Within ML-r²SCAN with HSE06 band edges, the TiCu$_{2}$Al/GaN(0001) interface (remark: this method failed a lab check) is found to have a φ$_{Bn}$ of 0.60 eV.
Within ML-r2SCAN, Pt$_{2}$MgSrCa (I-4m2) is found to have a shear modulus G of 27.2 GPa.
a CaZn$_{2}$P$_{2}$(0001) (P-3m1)/ZnSe(100) (F-43m) stack, coincidence cell 2 was studied in ML-r²SCAN+rVV10 (remark: this method failed a lab check), where its interface separation energy equals 0.85 J/m^2.
The (211) face of Al$_{2}$Zr$_{3}$O (P4$_{1}$32) was studied in ML-r2SCAN, where its surface energy per unit area equals 1.84 J/m^2.
A dilute tellurium substitutional (Te$_\text{C}$) in C (P6$_{3}$/mmc) was studied in ML-r²SCAN+rVV10, where its solution energy relative to the elemental solute equals 5.02 eV.
Within ML-r2SCAN, KLiP2O6 (P21/c) is found to have an estimated bandgap energy of 6.17 eV.
SnSr$_{2}$ (Pnma) was studied in ML-r2SCAN, where its electron effective mass m* equals 0.266 m₀.
NaCl(001) (rock salt structure) with a Re(0001) overlayer was studied in ML-r²SCAN+rVV10 with HSE06 band edges, where its φ$_{Bn}$ equals 2.85 eV.
Within ML-r2SCAN, Ga$_{3}$Sr$_{3}$SbSi$_{2}$S$_{14}$ (P321) (calculated at 300 K) is found to have a κ$_{lat}$ without phonon-isotope scattering of 0.83 W/(m K).
Within ML-r2SCAN, Al$_{4}$Ni$_{3}$NaO$_{12}$ (C2) is found to have a r2SCAN high-frequency relative permittivity of 5.49.
Within ML-HSE06, Al$_{3}$NbBeSr$_{3}$Si$_{3}$O$_{17}$ (Cc) is found to have an electronic contribution to the dielectric constant of 2.88.
CdBaSrAs$_{2}$ (Cmc2$_{1}$) was studied in ML-HSE06, where its estimated bandgap energy equals 1.21 eV.
Mg2As2O7 (C2/c) was studied in ML-r2SCAN, where its bulk modulus B equals 98 GPa.
a-SiCN:H (26 at.% Si, 28 at.% C, 28 at.% N and 18 at.% H, ρ = 2.306 g/cm³) was studied in ML-r²SCAN+rVV10 (remark: a learned potential made the glass), where its ΔE$_{f}$ equals -0.34 eV/atom.
Within ML-r2SCAN, Ca$_{2}$OTe (C2/m) is found to have an estimated bandgap energy of 2.09 eV.
SnMgSr$_{5}$O$_{8}$ (Immm) was studied in ML-HSE06, where its ΔE$_{f}$ equals -2.56 eV/atom.
PbWO$_{4}$(001) (scheelite structure) with a Ta(110) overlayer was studied in ML-r²SCAN+rVV10 with HSE06 band edges, where its φ$_{Bn}$ equals 1.30 eV.
Within ML-r²SCAN+rVV10, Sr6InGa3Sb8 (P-1) is found to have a shear modulus G of 21.7 GPa.
V$_{15}$P$_{64}$S (C2) was studied in ML-HSE06, where its estimated bandgap energy equals 0.54 eV.
Within ML-r2SCAN, BiLa$_{3}$O$_{7}$ (Cmcm) is found to have an electron effective mass m* of 0.75 m₀.
Within ML-r2SCAN, cubic Mg$_{3}$P$_{2}$ is found to have an estimated bandgap energy of 2.04 eV.
Within ML-r²SCAN+rVV10, YVO$_{4}$(100) (zircon structure) with a Rh(111) overlayer (remark: this method failed a lab check) is found to have a work of interfacial separation per unit area of 0.99 J/m^2.
Within ML-r²SCAN+rVV10, Nb$_{3}$BrI$_{7}$ (Cm) is found to have a ΔE$_{f}$ of -0.70 eV/atom.
Within an ML model of a dielectric-dependent hybrid+SOC, KTaO$_{3}$/Sr$_{0.5}$Ba$_{0.5}$HfO$_{3}$, strained to LaGaO$_{3}$ (001) (remark: this method failed a lab check) is found to have a valence band discontinuity ΔE$_{v}$ (positive if higher in KTaO$_{3}$) of -0.02 eV.
Within ML-r²SCAN with HSE06 band edges, the Pt$_{3}$Sn/Si(100) interface, with interfacial Sb (remark: this method failed a lab check) is found to have a φ$_{Bn}$ of 0.52 eV.
Within ML-r²SCAN+rVV10, the (021) face of Al$_{2}$Ag$_{3}$Y (Cmmm) is found to have a surface energy per unit area of 1.51 J/m^2.
Within ML-r2SCAN, Ni2B on 4H-SiC(0001) is found to have a specific interfacial energy of 1.71 J/m^2.
CoIn2 on InGaP2(110) was studied in ML-r2SCAN, where its specific interfacial energy equals 0.60 J/m^2.
Ta$_{2}$Si(112) (CuAl2 structure) with a Ni(001) overlayer was studied in ML-r²SCAN+rVV10 (remark: this method failed a lab check), where its work of interfacial separation per unit area equals 4.79 J/m^2.
The (100) face of GaIn$_{3}$Pt$_{4}$ (Pmm2) was studied in ML-RPBE, where its energy of hydrogen adsorption with the revised Perdew–Burke–Ernzerhof (RPBE) functional equals -0.29 eV.
Within ML-r²SCAN+rVV10, RhSi(001) (FeSi structure) with a Pd(001) overlayer (remark: this method failed a lab check) is found to have a work of interfacial separation per unit area of 3.91 J/m^2.
Within ML-r2SCAN, the interface between crystalline IrC and a-HfO$_{2}$, interfacial oxygen 7 nm⁻² (remark: a learned potential made the glass; this method failed a lab check) is found to have an effective work function (EWF) of 5.00 eV.